Values estimated by a neural network for real and hypothetical materials.

| formula | space group | functional | result |
|---|---|---|---|
| Zn5Ti3(100) surface | No. 139 | ML-r²SCAN | ΔE_ads(CO) at the r²SCAN level -2.88 eV |
| Ta2NbC3(010) surface | No. 71 | ML-RPBE | RPBE ΔE_ads(*C) 3.07 eV |
| Ru5Pd5Al12Mn2(11-1) surface | No. 1 | ML-RPBE | OH adsorption energy using the revised PBE functional of Hammer, Hansen and Nørskov -0.66 eV |
| Ir2Ni16Zn19V3(012) surface | No. 25 | ML-RPBE | RPBE ΔE_ads(*C) 2.27 eV |
| AlInZn2O5(10-10) surface | No. 194 | an ML model of the study of adsorption in HSE06+D4 (starting from r2SCAN's structures) | E_ads of H2O (HSE06+D4) -1.19 eV |
| TiSr2O4(001) surface | No. 139 | ML-RPBE | RPBE ΔE_ads(*S) 0.54 eV |
| Sn3IrMg(110) surface | No. 63 | an ML model of the study of adsorption in HSE06 (starting from r2SCAN's structures) | HSE06 ΔE_ads(H) -0.26 eV |
| Si2LaCuNi2Mo2O12(001) surface | No. 4 | an ML model of the study of adsorption in HSE06+D4 (starting from r2SCAN+rVV10's structures) | O adsorption energy (HSE06+D4) 1.11 eV |